Machine-learned estimates follow: all values approximate what the named method would give, and none is a calculation or measurement. Some random noise has been added.

In ML-predicted r2SCAN, the dopant segregation energy (positive if the dopant prefers the semiconductor interior to every interface site) associated with a single Co interstitial in the interfacial region of amorphous Hf0.9Si0.1O1.45N0.36/SiGe(001) (remark: an idealized interface; a learned potential made the glass) is -0.5 eV.
Property: dopant segregation energy; system: Be occupying one Ge site in the interfacial region of Lu3Si5/Ge(110) (remark: an idealized interface); ML-predicted r2SCAN value: -0.7 eV.
Based on ML-predicted r2SCAN, the interface segregation energy (lowest-energy interface site minus semiconductor bulk site) for one Ga atom in place of a host Ge atom at an interface site in the TaC/Ge(110) stack (remark: an idealized interface) is estimated at -0.53 eV.
With the ML-predicted r2SCAN functional, the segregation energy per dopant atom for an extra Cr atom between lattice sites at the junction of In and SiGe(001) (remark: an idealized interface) works out to -0.43 eV.
For the interface segregation energy of Ga substituting for Si located at the Si(111)/YSb boundary (remark: an idealized interface), ML-predicted r2SCAN yields -0.60 eV.
For substitutional Be on the Si site in the interfacial region of NiSi2/Si(110) (remark: an idealized interface), we find the ML-predicted r2SCAN dopant segregation energy (positive if the dopant prefers the semiconductor interior to every interface site) to be -2.90 eV.
With exchange and correlation described by ML-predicted r2SCAN, the solute segregation energy (energy with the dopant at its preferred interface site less that with it in the semiconductor) for the Se-on-Si substitution at the interface of TaB on SiGe(110) (remark: an idealized interface) is about -2.6 eV.
Note that the ML-predicted r2SCAN interfacial segregation energy for N on the Si sublattice sitting between the PtGe2 film and the Si(001) surface (remark: an idealized interface) is about -2.19 eV.
Property: energy of segregation (dopant at the optimal interface site minus dopant in the semiconductor); system: the ErS (relaxed from COD 1527342)/Si(111) interface with interstitial N (remark: an idealized interface); ML-predicted r2SCAN value: -2.0 eV.
With the ML-predicted r2SCAN functional, the minimum segregation energy (interface minus semiconductor interior, at the most favourable site) for the PtSn/Si(110) heterointerface hosting substitutional Ge (remark: an idealized interface) works out to 0.28 eV.
For reference, the ML-predicted r2SCAN dopant segregation energy for an interface between amorphous TiO2 and Ge(001) containing one Zn atom in an interstitial position (remark: an idealized interface; a learned potential made the glass) is about -3.2 eV.
The segregation energy that ML-predicted r2SCAN assigns to the Te_Si substitutional defect at the interface that Si(111) forms with YPb2 (remark: an idealized interface) is -1.64 eV.
For the Pd interstitial where Er (hcp) meets Si(001) (remark: an idealized interface), we find the ML-predicted r2SCAN dopant segregation energy (best interface site relative to the semiconductor interior, negative if the interface is preferred) to be -3.2 eV.
